Estimated by a model fitted to DFT

compound, functional, remark, result
cubic Ge (110)/tetragonal PbClF (001), ML-r²SCAN+rVV10, -, work of interfacial separation 0.25 J/m²
Pm-3m VIr3(110) on Cmc21 Ge2ON2(110), ML-r²SCAN+rVV10, this method failed a lab check: work of separation, work of interfacial separation 2.74 J/m²
I-4 Ti3Ge(110) on Fd-3m HfMo2(100), ML-r²SCAN+rVV10, -, work of interfacial separation 3.89 J/m²
P-3m1 SrMg2As2(0001) on I41/amd BaCu2O2(100), ML-r²SCAN+rVV10, -, work of interfacial separation 1.32 J/m²
GaN (10−10)/RuAl (110) interface, ML-r²SCAN+rVV10, this method failed its lab check, work of separation (WoS) 2.41 J/m²
cubic TbHg (111)/hexagonal Ta3AlC2 (0001), ML-r²SCAN+rVV10, -, work of interfacial separation 3.23 J/m²
Pm-3n Nb3Te(110) on Fd-3m HfMo2(110), ML-r²SCAN+rVV10, -, work of interfacial separation 6.37 J/m²
orthorhombic Ni3B (011)/CsCl-type TlCl (100), ML-r²SCAN+rVV10, this method failed a lab check: work of separation, work of interfacial separation 1.03 J/m²
RuO2 (110)/Ta (110) interface, ML-r²SCAN+rVV10, "this method has passed no lab check, and failed one on pairs that react", work of separation (WoS) 4.76 J/m²
α-MoGe2 (101)/tetragonal Zr3Si (100), ML-r²SCAN+rVV10, -, work of interfacial separation 3.69 J/m²
B-terminated MgB2 (0001)/AgMg (110) interface, ML-r²SCAN+rVV10, "this method has passed no lab check, and failed one on pairs that react", work of separation (WoS) 3.33 J/m²
antifluorite Li2O (111)/cubic GaN (110), ML-r²SCAN+rVV10, -, work of interfacial separation 0.91 J/m²
ScB2 (10−11)/Sn (100) interface, ML-r²SCAN+rVV10, "this method has passed no lab check, and failed one on pairs that react", work of separation (WoS) 1.9 J/m²
fcc Pd (111)/hexagonal TiB2 (10-11), ML-r²SCAN+rVV10, -, work of interfacial separation 4.18 J/m²
baddeleyite-type ZrO2 (−111)/La (001) interface, ML-r²SCAN+rVV10, this method failed a lab check: a work of adhesion's change between two substrates, work of separation (WoS) 1.49 J/m²
cubic LiI (100)/cubic CsBr (110), ML-r²SCAN+rVV10, -, work of interfacial separation 0.3 J/m²